ML-r2SCAN with HSE06's shift gives aluminum hafnium tellurium oxide glass (Al$_{0.73}$Hf$_{0.23}$Te$_{0.04}$O$_{1.635}$) (remark: a learned potential made the glass; this method failed a lab check) an estimated Tauc band gap of 5.24 eV. ML-r2SCAN+U gives SHfF$_{6}$ in R$\bar{3}$, #148 (for T = 300 K) a lattice thermal conductivity κ$_{pure}$ of isotopically pure material of 1.48 W/m·K. ML-r2SCAN with hybrid band edges gives the a-Tb$_{0.7}$Ba$_{0.3}$O$_{0.98}$N$_{0.25}$/In$_{2}$AsP heterojunction (remark: a learned potential made the glass; this method failed a lab check; 4f levels left out) an electron barrier height of 1.94 eV. ML-r2SCAN+rVV10 predicts that monolayer GaSe on ZrTe2 has an unrelaxed work of adhesion of 0.24 J/m^2. ML-DFT (r2SCAN) predicts that Li$_{18}$Cd$_{11}$Sn$_{9}$AsHSe$_{39}$ in P1, #1 has a r2SCAN high-frequency relative permittivity of 5.57. ML-r2SCAN+rVV10 with HSE06 band edges gives the hexagonal Tl (10$\bar{1}$1)/orthorhombic Te$_{2}$SO$_{7}$ (010) interface (remark: this method failed a lab check) an n-type Schottky barrier height of 0.49 eV. ML-r2SCAN+U gives In4FeMo3F24 in Fmm2 an effective mass of electrons of 4.3 m_e. ML-r2SCAN+rVV10 with HSE06 band edges gives interstitial Al in Al2GeSe4 in Cccm (in the growth that favours it most) (remark: further charges may be stable) a formation energy (E$_{F}$ = E$_{g}$/2) of 1.91 eV. ML-DFT (r2SCAN) predicts that V$_{3}$GaB$_{8}$ in P6/mmm, #191 has a plasma energy of 4.01 eV. ML-r2SCAN+rVV10 gives amorphous Sb40Si12P34Te14 (remark: a learned potential made the glass) an energy of formation of 0.08 eV atom⁻¹. ML-DFT (r2SCAN) predicts that Y3Ge5 on β-Ga2O3(100) has a specific interface energy γ$_{i}$ of -3.19 J/m^2. ML-DFT (r2SCAN) predicts that Ba$_{6}$MgAl$_{2}$ in Immm, #71 has a G of 7.8 GPa. ML-HSE06+SOC predicts that the interface of Zn$_{0.875}$Mg$_{0.125}$S$_{0.0625}$Te$_{0.9375}$ with Zn$_{0.6875}$Mg$_{0.3125}$S$_{0.5625}$Se$_{0.4375}$, strained to GaSb (001) (remark: this method failed a lab check) has a conduction band offset ΔE$_{c}$ (positive if lower in the first layer) of -0.60 eV. ML-hybrid DFT (HSE06) predicts that amorphous Mg53Al26Si21 oxide (remark: a learned potential made the glass) has an estimated bandgap with tail states of 5.00 eV. ML-r2SCAN+rVV10 gives strontium zirconium tellurium lanthanum oxide glass (Sr$_{0.46}$Zr$_{0.3}$Te$_{0.18}$La$_{0.06}$O$_{1.51}$) (remark: a learned potential made the glass) a density (d) of 5.00 g/cm3. ML-DFT (r2SCAN) predicts that bismuth orthoniobate (BiNbO$_{4}$) in I4$_{1}$/a, #88 has an incompressibility of 128 GPa. ML-DFT (r2SCAN) gives Sc$_{6}$MgPt$_{5}$ in Immm, #71 a plasma energy of 4.09 eV. ML-HSE06 with spin-orbit coupling where it matters, over all directions predicts that SnPO$_{4}$ in C2, #5 has an effective mass of electrons of 1.14 m_e. ML-r2SCAN+rVV10 with HSE06 band edges predicts that monolayer MoSSe (S side down) on HfSiS (remark: this method failed a lab check) has an n-type Schottky barrier height of 0.48 eV. ML-HSE06+SOC predicts that the interface of Ga$_{0.625}$In$_{0.375}$As with AlP$_{0.9375}$As$_{0.0625}$, strained to GaAs (001) (remark: this method failed a lab check) has a valence band offset ΔE$_{v}$ (positive if lower in the second layer) of 1.02 eV. ML-DFT (r2SCAN) predicts that amorphous N47Sr36Al17 oxide (remark: a learned potential made the glass) has a zero-frequency dielectric constant of 9.3. ML-r2SCAN+rVV10 predicts that HoGe3P6 in P21/m, #11 has an enthalpy of formation of -0.34 eV atom⁻¹. ML-DFT (r2SCAN) predicts that a Ru$_{3}$Os gate electrode on a-ZrO$_{2}$, interfacial oxygen 4.5 nm⁻² (remark: a learned potential made the glass; this method failed a lab check) has a gate electrode EWF of 4.93 eV. ML-DFT (r2SCAN) gives ZrTa5Au5 in C2/m an estimated VBM–CBM gap of 0.00 eV. ML-DFT (r2SCAN) gives Ca$_{3}$ScGaSb$_{4}$ in P2$_{1}$/c, #14 an enthalpy of formation of -0.98 eV atom⁻¹. ML-r2SCAN+rVV10 predicts that ML SnSe supported on Y (10$\bar{1}$0) has an unrelaxed work of adhesion of 4.08 J/m^2. ML-HSEsol gives K$_{2}$TlIn$_{3}$Te$_{6}$ in Pmn2$_{1}$, #31 an estimated VBM–CBM gap of 1.51 eV. ML-DFT (r2SCAN) gives a ScRu contact to AlAs (001) a specific interface energy γ$_{i}$ of -0.11 J/m^2. ML-DFT (r2SCAN) predicts that Cs$_{3}$KNa$_{8}$(BO$_{3}$)$_{4}$ in P2$_{1}$3, #198 has a valence-band hole effective mass of 22.1 m_e. ML-DFT (r2SCAN) predicts that BaIn2CuGe3Bi4 in Amm2 has a plasma energy of 3.69 eV. ML-DFT (r2SCAN) predicts that a neutral Po vacancy in Y3CuSnPo7 in P63 (Po-rich) has a formation enthalpy of 1.18 eV. ML-DFT (r2SCAN) predicts that Cu$_{2}$Pd$_{6}$Ho in Fmmm, #69 has a plasma energy of 4.67 eV.